Estimated by a model fitted to DFT

- Pa-3 PdAs2(111) on P6422 TaSi2(0001): estimated r²SCAN+rVV10 work of interfacial separation 2.81 J m⁻²
- Pd₂Si (0001)/4H SiC (112̄0) interface: estimated r²SCAN+rVV10 (remark: this method failed a lab check: work of separation) work of interfacial separation 2.71 J m⁻²
- ThIr₅ (0001)/LaBr₃ (112̄0) interface: estimated r²SCAN+rVV10 (remark: this method failed a lab check: work of separation) work of interfacial separation 0.83 J m⁻²
- AuSn (101̄0)/Ta₂Te₃ (201̄) interface: estimated r²SCAN+rVV10 work of interfacial separation 0.5 J m⁻²
- HfRu (100)/ScVO₄ (101) interface: estimated r²SCAN+rVV10 (remark: this method failed a lab check: work of separation) work of interfacial separation 3.36 J m⁻²
- Zr₅Te₆ (112̄0)/InP (110) interface: estimated r²SCAN+rVV10 (remark: this method failed a lab check: work of separation) work of interfacial separation 1.06 J m⁻²
- Pm-3n Mo3Ge(100) on Fm-3m HfN(100): estimated r²SCAN+rVV10 work of interfacial separation 2.98 J m⁻²
- OsP₂ (101)/GaAs (100) interface: estimated r²SCAN+rVV10 work of interfacial separation 1.95 J m⁻²
- interface between CoAl (110) and GaN (112̄0) (wurtzite structure): estimated r²SCAN+rVV10 (remark: this method failed its lab check) work of separation (WoS) 2.09 J m⁻²
- Ni₃Si (100)/ScRh₃ (100) interface: estimated r²SCAN+rVV10 work of interfacial separation 4.85 J m⁻²
- Pnma CoB(001) on Cmcm InVO4(011): estimated r²SCAN+rVV10 (remark: this method failed a lab check: work of separation) work of interfacial separation 1.94 J m⁻²
- Ni₂Si (001)/Nb₃Ge (110) interface: estimated r²SCAN+rVV10 work of interfacial separation 4.49 J m⁻²
- cubic ZnS (111)A/LiNbO₂ (0001) interface: estimated r²SCAN+rVV10 work of interfacial separation 0.78 J m⁻²
- Fm-3m Pt(111) on P42/mnm MgSb2O6(001): estimated r²SCAN+rVV10 (remark: this method failed a lab check: work of separation) work of interfacial separation 2.18 J m⁻²
- P63mc MgTe(10-10) on Fm-3m SrO(100): estimated r²SCAN+rVV10 work of interfacial separation 0.72 J m⁻²
- Cu(111) on CdF2(111) (fluorite structure): estimated r²SCAN+rVV10 (remark: this method failed a lab check: a work of adhesion's change between two substrates) work of separation (WoS) 0.76 J m⁻²
- Fd-3m YPt2(110) on Cmce BaSiN2(010): estimated r²SCAN+rVV10 (remark: this method failed a lab check: work of separation) work of interfacial separation 1.59 J m⁻²
- Zr₅Al₃C (101̄0)/LaRu₂ (100) interface: estimated r²SCAN+rVV10 work of interfacial separation 3.47 J m⁻²
- MgO (100)/KDyS₂ (101̄4) interface: estimated r²SCAN+rVV10 work of interfacial separation 0.55 J m⁻²
- F-43m TbNiSb(100) on P3121 Te(10-10): estimated r²SCAN+rVV10 work of interfacial separation 1.3 J m⁻²
- La₂BiO₂ (101)/YbIn (110) interface: estimated r²SCAN+rVV10 work of interfacial separation 1.5 J m⁻²
- BaCu₂O₂ (100)/GdTaO₄ (001) interface: estimated r²SCAN+rVV10 work of interfacial separation 1.24 J m⁻²
- B₆P (011̄2)/Ba₂BiSbO₆ (0001) interface: estimated r²SCAN+rVV10 work of interfacial separation 1.44 J m⁻²
- Rh₂P (110)/CaGeN₂ (001) interface: estimated r²SCAN+rVV10 (remark: this method failed a lab check: work of separation) work of interfacial separation 2.23 J m⁻²
- CoGa₃ (111)/Sr (0001) interface: estimated r²SCAN+rVV10 work of interfacial separation 1.98 J m⁻²
- TaSe₃ (101̄)/LuPO₄ (100) interface: estimated r²SCAN+rVV10 (remark: this method failed a lab check: work of separation) work of interfacial separation 0.26 J m⁻²
- P6/mmm CoSn(20-21) on I-42d CuGaS2(103): estimated r²SCAN+rVV10 (remark: this method failed a lab check: work of separation) work of interfacial separation 1.59 J m⁻²
- Fd-3m ZrMo2(110) on Pbcn Rh2O3(001): estimated r²SCAN+rVV10 (remark: this method failed a lab check: work of separation) work of interfacial separation 5.61 J m⁻²
- AlAs (110)/InGaP₂ (112) [zincblende (110)] interface: estimated r²SCAN+rVV10 work of interfacial separation 1.95 J m⁻²
- Pm-3m TbHg(110) on P4/nmm Ba2OTe(001): estimated r²SCAN+rVV10 (remark: this method failed a lab check: work of separation) work of interfacial separation 0.66 J m⁻²
- Fm-3m Pd(100) on Cmcm FeAl6(111): estimated r²SCAN+rVV10 work of interfacial separation 4.66 J m⁻²
- BAs (110)/Ba₂BiSbO₆ (112̄0) interface: estimated r²SCAN+rVV10 work of interfacial separation 1.81 J m⁻²